# ML estimates for real and hypothetical materials (not simulated directly)

[ML-HSE06] BaZrV2O8 (space group P-3m1, no. 164): estimated band gap = 4.55 eV
[ML-HSE06] Sc3TmO6 (space group Immm, no. 71) (remark: 4f levels left out): estimated band gap = 5.44 eV
[ML-HSE06 with spin-orbit coupling] HgCdPCl (space group Pmma, no. 51): estimated band gap = 2.43 eV
[ML-HSE06] Ga2GeSe2Br2 (space group R-3m): estimated band gap = 1.82 eV
[ML-GW (G0W0 from r2SCAN)] TiTa2O6 (space group P42/mnm, no. 136): estimated band gap = 0.49 eV
[ML-HSE06] Ba2CrSbO6 (space group I4/m, no. 87): estimated band gap = 3.11 eV
[ML-HSE06] Ba3Ta4O12 (space group P4/mmm): estimated band gap = 0.00 eV
[ML-HSE06+D3] CuGaLa2P4 (space group I-42m, no. 121): estimated band gap = 0.00 eV
[ML-HSEsol] Gd2Pb9Se3O21 (space group P1, no. 1): estimated band gap = 3.54 eV
[ML-HSE06] ZnBe2Te3 (space group P63mc, no. 186): estimated band gap = 2.69 eV
[ML-HSE06] Ti2SiN4 (space group R-3): estimated band gap = 2.86 eV
[ML-HSE06] Bi2TeS5 (space group P21/m, no. 11): estimated band gap = 1.45 eV
[ML-HSE06] La8P3CBr4 (space group Cc, no. 9): estimated band gap = 0.00 eV
[ML-HSE06+D3] CrMo7S16 (space group P-6m2, no. 187): estimated band gap = 0.33 eV
[ML-HSE06] MnH26C33N5Cl5O7 (space group P21/c, no. 14): estimated band gap = 2.78 eV
[ML-HSE06] C4H6Ag2N4 (space group P41212, no. 92): estimated band gap = 4.37 eV
[ML-HSE06] NaNSe2O4F2 (space group P21/c, no. 14): estimated band gap = 5.42 eV
[ML-HSE06] YbCuO2 (space group P4/mmm, no. 123): estimated band gap = 1.61 eV
[ML-GW (G0W0 from HSE06)] LaIn2Cl5 (space group Pnma, no. 62): estimated band gap = 4.52 eV
[ML-HSE06] SrAuScSe3 (space group Cmcm, no. 63): estimated band gap = 1.63 eV
[ML-HSE06] Cs2PbPd3RhTe6 (space group R-3m, no. 166): estimated band gap = 0.50 eV
[ML-GW (G0W0 from r2SCAN)] Cs2AlFeS4 (space group I-4, no. 82): estimated band gap = 2.77 eV
[ML-DD-RSH-CAM] KCa30AlO32 (space group P4/mmm, no. 123): estimated band gap = 7.20 eV
[ML-HSE06+D3] AgGa2Sn5 (space group I-42m): estimated band gap = 0.00 eV